Rough figures, taken from calculations and perturbed at random.

The Eb for EF at the CBM (positive if bound) for Al on Zn's site next to interstitial H in InGaZnO4 (P2/m, an ordered alloy), according to approximate HSE06 hybrid DFT, is -0.57 eV.
Estimated Eb for (N_O–Ta_Zr) (q = 0) formed from N_O (q = -1) + Ta_Zr (q = +1) (positive if bound) for the (Ta_Zr + N_O) complex in m-zirconium(IV) oxide (approximate PBE0): about 0.5 eV.
The entry for the (Te_P + S_P) complex in GaP (gallium monophosphide) records the approximate HSE06 hybrid DFT Eb for EF at the VBM (positive if bound) as about -0.23 eV.
The approximate HSE06 hybrid DFT data give the Eb for (La_Zr–V_O) (q = +2) formed from La_Zr (q = 0) + V_O (q = +2) (positive if bound) for La on Zr's site next to a vacancy of O in ZrSiO4 (I41/amd) as 0.65 eV.
Checked the approximate HSE06 hybrid DFT Eb for EF at the CBM (positive if bound) for As on Ga's site next to Si on Ga's site in zinc-blende GaAs (F-43m) and got about 0.30 eV.
For Sc on Si's site next to interstitial C in 4H-SiC (P63mc), the Eb for (Sc_Si–C_i) (q = +1) formed from Sc_Si (q = -1) + C_i (q = +2) (positive if bound) at the approximate r2SCAN meta-GGA level of theory is about 1.8 eV.
We report the approximate HSE06 hybrid DFT Eb for EF at the VBM (positive if bound) for the (Zn_Al + Mg_Al) complex in AlN (aluminium nitride) as 0.26 eV.
Going by approximate HSE06 hybrid DFT, the Eb for EF at midgap (positive if bound) for the (Ti_Zr + Sc_Zr) complex in monoclinic zirconium(IV) oxide should be -0.06 eV.
